Machine-learning estimates, not calculations

crystal, theory, remark, result
film of cubic MgAu(110) on rutile-type IrO₂(101), ML-estimated r2SCAN+rVV10, -, work of separation per unit area 2.6 J/m2
Al-terminated 312 MAX-type Ti₃AlC₂(0001) covered by Cu(111), ML-estimated r2SCAN+rVV10, "this method has passed no lab check, and failed one on pairs that react", interface separation energy 3.21 J/m2
rock salt-type BaO(110) covered by Cd(0001), ML-estimated r2SCAN+rVV10, this method failed a lab check: a work of adhesion's change between two substrates, interface separation energy 0.88 J/m2
P42/mnm RuO2(110) on P4/nmm LaSF(001), ML-estimated r2SCAN+rVV10, this method failed a lab check: work of separation, work of separation per unit area 1.09 J/m2
film of monoclinic Nb₂Se₃(101̄) on cubic GaAs(110), ML-estimated r2SCAN+rVV10, this method failed a lab check: work of separation, work of separation per unit area 0.35 J/m2
film of 3C-Ag(110) on rhombohedral MoS₂(0001), ML-estimated r2SCAN+rVV10, this method failed a lab check: work of separation, work of separation per unit area 0.83 J/m2
CuPd(110) on MgO(001) (rock salt structure), ML-estimated r2SCAN+rVV10, this method failed a lab check: a work of adhesion's change between two substrates, interface separation energy 0.98 J/m2
Imma BaAg2(011) on P-62m Pd2Ge(10-10), ML-estimated r2SCAN+rVV10, -, work of separation per unit area 1.82 J/m2